Machine-learning estimates, not calculations

ML-r2SCAN+rVV10 run on cubic TiN(100)/cubic CoO(100) stack (remark: this method failed a lab check: work of separation) finished: work of separation (WoS) = 3.23 J/m²
ML-r2SCAN+rVV10 run on cubic HoTe(100)/tetragonal Ba2SnO4(001) stack (remark: this method failed a lab check: work of separation) finished: work of separation (WoS) = 1.09 J/m²
ML-r2SCAN+rVV10 run on AgMg(110) in contact with LaGaO3(120) (remark: this method failed a lab check: a work of adhesion's change between two substrates) finished: interfacial cleavage energy = 1.27 J/m²
ML-r2SCAN+rVV10 run on hexagonal Na3Sb(0001)/orthorhombic SrSi6N8(010) stack finished: work of separation (WoS) = 0.75 J/m²
ML-r2SCAN+rVV10 run on cubic TaC(100)/orthorhombic Pd3B(110) stack finished: work of separation (WoS) = 2.36 J/m²
ML-r2SCAN+rVV10 run on oP10-CrB4(100)/tetragonal MgF2(101) stack (remark: this method failed a lab check: work of separation) finished: work of separation (WoS) = 1.13 J/m²
ML-r2SCAN+rVV10 run on P63/mmc Ti3Al(0001) on R-3 MgPSe3(0001) (remark: this method failed a lab check: work of separation) finished: work of separation (WoS) = 2.27 J/m²
ML-r2SCAN+rVV10 run on cubic Laves phase LuIr2(111)/W5Si3-type V5Si3(101) stack finished: work of separation (WoS) = 4.96 J/m²
ML-r2SCAN+rVV10 run on body-centered cubic W(110)/B2 NdZn(100) stack finished: work of separation (WoS) = 3.61 J/m²
ML-r2SCAN+rVV10 run on P-3m1 Pr2O2Se(0001) on Fm-3m RbBr(100) finished: work of separation (WoS) = 0.28 J/m²
ML-r2SCAN+rVV10 run on Pn-3m Cu2O(111) on I-42d AgGaSe2(103) finished: work of separation (WoS) = 1.12 J/m²
ML-r2SCAN+rVV10 run on tetragonal CoPt(101)/orthorhombic Pd3Te2(010) stack finished: work of separation (WoS) = 2.22 J/m²
ML-r2SCAN+rVV10 run on cubic PbTiO3(100)/tetragonal ZnGa2Se4(100) stack finished: work of separation (WoS) = 0.34 J/m²
ML-r2SCAN+rVV10 run on Pm-3n V3Ge(100) on P-3m1 BaMg2Bi2(10-11) (remark: this method failed a lab check: work of separation) finished: work of separation (WoS) = 1.44 J/m²
ML-r2SCAN+rVV10 run on I4/mcm Ta2B(001) on P4/nmm SrHBr(001) (remark: this method failed a lab check: work of separation) finished: work of separation (WoS) = 0.56 J/m²
ML-r2SCAN+rVV10 run on monoclinic HfZrO4(10-2) [ferroelectric hafnia (210)]/rhombohedral ZnTiO3(10-14) stack finished: work of separation (WoS) = 1.41 J/m²
ML-r2SCAN+rVV10 run on cubic AuZn(111)/hexagonal VB2(10-11) stack finished: work of separation (WoS) = 2.17 J/m²
ML-r2SCAN+rVV10 run on Ir(111) in contact with Ti-terminated Ti2AlC(0001) (remark: this method has passed no lab check, and failed one on pairs that react) finished: interfacial cleavage energy = 6.23 J/m²
ML-r2SCAN+rVV10 run on hexagonal TaSi2(0001)/cubic Ni3Ge(111) stack finished: work of separation (WoS) = 4.88 J/m²
ML-r2SCAN+rVV10 run on P63mc CdSe(10-10) on I4/mmm Dy2O2Te(101) finished: work of separation (WoS) = 0.59 J/m²
ML-r2SCAN+rVV10 run on chalcopyrite CuAlTe2(110)/rhombohedral RbNdS2(0001) stack finished: work of separation (WoS) = 0.25 J/m²
ML-r2SCAN+rVV10 run on pyrite-type PdSb2(111)/trigonal BaMg2As2(0001) stack (remark: this method failed a lab check: work of separation) finished: work of separation (WoS) = 1.81 J/m²
ML-r2SCAN+rVV10 run on Fm-3m Pt(110) on Pnma TiB(001) finished: work of separation (WoS) = 5.65 J/m²
ML-r2SCAN+rVV10 run on orthorhombic CrB(111)/monoclinic Ni3Sn4(100) stack finished: work of separation (WoS) = 3.2 J/m²
ML-r2SCAN+rVV10 run on P4/nmm BiOCl(001) on Fm-3m Li3Sb(110) finished: work of separation (WoS) = 0.46 J/m²
ML-r2SCAN+rVV10 run on fcc Cu(100)/trigonal Co2AlSi2(11-20) stack finished: work of separation (WoS) = 3.06 J/m²
ML-r2SCAN+rVV10 run on B2 HoHg(100)/cubic SrF2(111) stack (remark: this method failed a lab check: work of separation) finished: work of separation (WoS) = 0.81 J/m²
ML-r2SCAN+rVV10 run on hexagonal NbN(10-10)/tetragonal W2B(211) stack finished: work of separation (WoS) = 3.24 J/m²
ML-r2SCAN+rVV10 run on I4/mmm Ba2PbO4(110) on F-43m InAs(110) finished: work of separation (WoS) = 1.23 J/m²
ML-r2SCAN+rVV10 run on tetragonal PbClF(001)/cubic KZnF3(110) stack finished: work of separation (WoS) = 0.63 J/m²
ML-r2SCAN+rVV10 run on orthorhombic PdSi(111)/trigonal MgBr2(0001) stack (remark: this method failed a lab check: work of separation) finished: work of separation (WoS) = 0.3 J/m²
ML-r2SCAN+rVV10 run on Fm-3m La(111) on I41md NbAs(001) finished: work of separation (WoS) = 3.38 J/m²